A fitted model's guesses.

With ML-r2SCAN with HSE06 band edges, we obtain for Ti replacing W in triclinic La$_2$W$_2$S$_9$ (No. 2) (in the growth limit that most favours this defect) (remark: further charges may be stable) an E$_{form}$ (E$_F$ at midgap) of 0.76 eV.

Calculations on Sb on Ti's site in TiO2 (I41/amd) (in the growth that favours it most) with ML-r2SCAN with HSE06 band edges (remark: further charges may be stable) yield an E$_{form}$ (E$_F$ at midgap) of -0.79 eV.

With ML-hybrid DFT (HSE06), we obtain for tetragonal Be$_2$GeS$_4$(110) (No. 121) (from the bulk band edges) a VBM depth below vacuum of 7.27 eV.

With ML-hybrid DFT (HSE06), we obtain for orthorhombic Ba$_3$AlO$_4$F(013) (No. 62) (from the bulk band edges) a VBM depth below vacuum of 4.71 eV.

With ML-r2SCAN+rVV10 with HSE06 band edges, we obtain for Fm-3m NaCl(110) on R-3c Al2O3(01-12), fit 2 a valence band discontinuity ΔE$_v$ (positive if higher in NaCl) of -0.12 eV.

Calculations on Mg on Li's site in Li8Sb2Se (I41md) (in the growth that favours it most) with ML-r2SCAN with HSE06 band edges (remark: further charges may be stable) yield an E$_{form}$ (E$_F$ at midgap) of 0.38 eV.

Calculations on orthorhombic TlMnSe$_2$Br (No. 62) with ML-r2SCAN+rVV10 and PBEsol+U yield an electronic part of the relative permittivity (ε$_{el}$) of 10.9.

With ML-DFT (r2SCAN), we obtain for orthorhombic SmScO$_3$(110) (No. 74) a surface energy σ of 1.36 J m⁻².

With ML-DFT (r2SCAN), we obtain for a neutral Si-site vacancy in orthorhombic Ni$_2$IrSi (No. 69) (silicon chemical potential at its upper limit) a formation energy E$_f$ of 3.23 eV.

With ML-r2SCAN+rVV10, we obtain for orthorhombic Mg$_2$ZnO$_3$(322) (No. 39) a surface energy σ of 1.54 J m⁻².

Calculations on Ge on S's site in Sr2GeS4 (Pnma) (in the growth that favours it most) with ML-r2SCAN+rVV10 with HSE06 band edges (remark: further charges may be stable) yield an E$_{form}$ (E$_F$ at midgap) of 3.02 eV.

Calculations on monoclinic LiCa$_2$Y$_2$AsS$_4$ (No. 12) with ML-DFT (r2SCAN) yield a ΔE$_f$ of -2.16 eV atom⁻¹.

Calculations on Zr2CuAg2 (Fm-3m) with ML-PBEsol + spin-orbit coupling yield an electrical resistivity at 300 K of 62 μΩ·cm.

Calculations on rhombohedral Cs$_3$ZnAl$_4$ (No. 167) with ML-DFT (r2SCAN) yield a ΔE$_f$ of -0.01 eV atom⁻¹.

With ML-r2SCAN with HSE06 band edges, we obtain for Al on Ge's site in BaGe2O5 (C2/c) (remark: further charges may be stable) a trap level E$_t$ − E$_v$ (0/1-) of 1.48 eV.

Calculations on As and P on each other's sites in rhombohedral ordered ScAs$_{0.5}$P$_{0.5}$ (No. 166) (charge: 0) with ML-DFT (r2SCAN) yield an antisite pair formation energy (nearby sites) of 0.14 eV.

Calculations on a neutral O-site vacancy in monoclinic Zn$_3$Co$_2$TeMoO$_{11}$ (No. 4) (oxygen chemical potential at its upper limit) with ML-r2SCAN+U yield a formation energy E$_f$ of 2.53 eV.

With ML-r2SCAN+rVV10, we obtain for Cd(0001) on LaScO3(001) (orthorhombic perovskite structure) (remark: this method failed a lab check) a work of separation (WoS) of 0.68 J m⁻².

With ML-DFT (r2SCAN), we obtain for the (221) surface of Rb3CoN (Pm-3m) an O adsorption energy (r2SCAN) of -0.88 eV.

Calculations on the Zr$_5$Ge$_3$–GaSb(001) interface with ML-r2SCAN with HSE06 band edges (remark: this method failed a lab check) yield a Schottky barrier Φ$_n$ of 0.45 eV.

Calculations on a SnO$_2$(110) (P4$_2$/mnm)/Zn$_2$V$_2$O$_7$(110) (C2/m) junction, fit 2 with ML-r2SCAN+rVV10 with HSE06 band edges yield a valence band discontinuity ΔE$_v$ (positive if higher in SnO$_2$) of -0.40 eV.

Calculations on orthorhombic LaPtAl$_4$ (No. 63) with ML-DFT (r2SCAN) yield an electrical resistivity at 300 K of 25.1 μΩ·cm.

With ML-r2SCAN+rVV10, we obtain for amorphous In41Ag23As18Al18 oxide (remark: a learned potential made the glass) a density of 5.94 g/cc.

Calculations on amorphous Al$_2$O$_3$-GeO$_2$-B$_2$O$_3$ (36.1 mol% GeO$_2$ and 10.7 mol% B$_2$O$_3$, balance Al$_2$O$_3$) with ML-r2SCAN+rVV10 (remark: a learned potential made the glass) yield a formation energy per atom of -2.74 eV atom⁻¹.